Estimated by a model fitted to DFT

compound, theory, remark, work of separation [J/m²]
ZrB12(100) (Fm-3m) covered by Re(10-10) (P6_3/mmc), surrogate r²SCAN+rVV10, -, 4.86
P6/mmm LaGa2(10-11) on Pm-3m CsPbF3(110), surrogate r²SCAN+rVV10, this method failed a lab check: work of separation, 0.97
Cmce P(010) on Fddd Ag2SO4(011), surrogate r²SCAN+rVV10, -, 0.74
interface between Al(111) and Ta-terminated Ta2B(001), surrogate r²SCAN+rVV10, "this method has passed no lab check, and failed one on pairs that react", 3.6
Pm-3n W(111) on P63/mmc SrIn2P2(0001), surrogate r²SCAN+rVV10, this method failed a lab check: work of separation, 3.52
WSe2(0001) (P6_3/mmc) covered by MnTiO3(0001) (R-3), surrogate r²SCAN+rVV10, -, 0.47
interface between Os(0001) and Y2Si2O7(111), surrogate r²SCAN+rVV10, this method failed a lab check: a work of adhesion's change between two substrates, 0.95
Zr3GeO8(001) (I-42m) covered by Nb5Se4(110) (I4/m), surrogate r²SCAN+rVV10, this method failed a lab check: work of separation, 1.14